YCu4Sn (P-6m2) by ML-DFT (r2SCAN) → bulk resistivity at room temperature 18.9 uOhm cm
antiperovskite Co4N by ML-DFT (PBEsol) → bulk resistivity at room temperature 44.2 uOhm cm
Sc6GaSi2 (Immm) by ML-DFT (PBEsol) → bulk resistivity at room temperature 156 uOhm cm
Er3Y3Pd8 (Immm) by ML-DFT (r2SCAN) → bulk resistivity at room temperature 35.3 uOhm cm
Ti3Ge (P63/mmc) by ML-DFT (r2SCAN) → bulk resistivity at room temperature 66 uOhm cm
ZrTi2C (C2/m) by ML-DFT (r2SCAN) → bulk resistivity at room temperature 59 uOhm cm
Ca6Bi2ON (Fm-3m) by ML-DFT (r2SCAN) → bulk resistivity at room temperature 35.7 uOhm cm
Ag6Au2Ga (C2/m) by ML-DFT (r2SCAN) → bulk resistivity at room temperature 6.5 uOhm cm
Sc3B4 (Immm) by ML-DFT (r2SCAN) → bulk resistivity at room temperature 22.3 uOhm cm
TiRh2 (P63/mmc) by ML-DFT (PBEsol) → bulk resistivity at room temperature 48 uOhm cm
AlNi21H24Br2 (R-3) by ML-DFT (r2SCAN) → bulk resistivity at room temperature 47 uOhm cm
Ca7Al4Ag7Au3 (R-3) by ML-DFT (r2SCAN) → bulk resistivity at room temperature 39.6 uOhm cm
Y6Zr2Ti6C25 (P-6m2) by ML-DFT (PBEsol) → bulk resistivity at room temperature 42.9 uOhm cm
Ca2AlMo9 (P-42m) by ML-DFT (r2SCAN) → bulk resistivity at room temperature 48 uOhm cm
SnTa3S6 (P63/mcm) by ML-DFT (PBEsol) → bulk resistivity at room temperature 59 uOhm cm
Sc12SiSn4Ge (Fm-3m) by ML-DFT (r2SCAN) → bulk resistivity at room temperature 132 uOhm cm